Predictions of a model fitted to DFT:

Within ML-r2SCAN with hybrid band edges, amorphous Ta0.7B0.3O2.2 on 4H-SiC (remark: a learned potential made the glass; this method failed a lab check) is found to have a conduction band offset E_c(Ta0.7B0.3O2.2) − E_c(4H-SiC) of 0.50 eV.

the GaN/a-Al0.5Si0.5O1.07N0.46 interface was studied in ML-r2SCAN with hybrid band edges (remark: a learned potential made the glass; this method failed a lab check), where its conduction band offset E_c(Al0.5Si0.5O1.07N0.46) − E_c(GaN) equals 2.92 eV.

the 4H-SiC/a-Tb0.6Be0.4O1.3 interface was studied in ML-r2SCAN with hybrid band edges (remark: a learned potential made the glass; this method failed a lab check; 4f levels left out), where its conduction band offset E_c(Tb0.6Be0.4O1.3) − E_c(4H-SiC) equals 0.50 eV.

amorphous Pr0.6Ga0.4O1.5 on InP was studied in ML-r2SCAN with hybrid band edges (remark: a learned potential made the glass; this method failed a lab check; 4f levels left out), where its conduction band offset E_c(Pr0.6Ga0.4O1.5) − E_c(InP) equals 2.02 eV.

the GaN/a-Dy0.8Sn0.2O1.6 interface was studied in ML-r2SCAN with hybrid band edges (remark: a learned potential made the glass; this method failed a lab check; 4f levels left out), where its conduction band offset E_c(Dy0.8Sn0.2O1.6) − E_c(GaN) equals 0.56 eV.

the GaN/a-La0.8B0.2O1.5 interface was studied in ML-r2SCAN with hybrid band edges (remark: a learned potential made the glass; this method failed a lab check), where its conduction band offset E_c(La0.8B0.2O1.5) − E_c(GaN) equals 2.00 eV.

the GaAs/a-Y0.7Zr0.3O1.65 interface was studied in ML-r2SCAN with hybrid band edges (remark: a learned potential made the glass; this method failed a lab check), where its conduction band offset E_c(Y0.7Zr0.3O1.65) − E_c(GaAs) equals 1.83 eV.

Within ML-r2SCAN with hybrid band edges, amorphous Al0.9Zr0.1O1.33N0.15 on GaN (remark: a learned potential made the glass; this method failed a lab check) is found to have a conduction band offset E_c(Al0.9Zr0.1O1.33N0.15) − E_c(GaN) of 2.33 eV.

Within ML-r2SCAN with hybrid band edges, the GaN/a-Ge0.7Nb0.3O2.15 interface (remark: a learned potential made the glass; this method failed a lab check) is found to have a conduction band offset E_c(Ge0.7Nb0.3O2.15) − E_c(GaN) of 1.22 eV.

Within ML-r2SCAN with hybrid band edges, the 4H-SiC/a-Al0.6Y0.4O1.5 interface (remark: a learned potential made the glass; this method failed a lab check) is found to have a conduction band offset E_c(Al0.6Y0.4O1.5) − E_c(4H-SiC) of 0.78 eV.

Within ML-r2SCAN with hybrid band edges, amorphous Lu0.6Hf0.4O1.24N0.31 on monolayer WSe2 (remark: a learned potential made the glass; this method failed a lab check) is found to have a conduction band offset E_c(Lu0.6Hf0.4O1.24N0.31) − E_c(WSe2) of 2.16 eV.

the GaN/a-Hf0.9Pr0.1O1.95 interface was studied in ML-r2SCAN with hybrid band edges (remark: a learned potential made the glass; this method failed a lab check; 4f levels left out), where its conduction band offset E_c(Hf0.9Pr0.1O1.95) − E_c(GaN) equals 1.86 eV.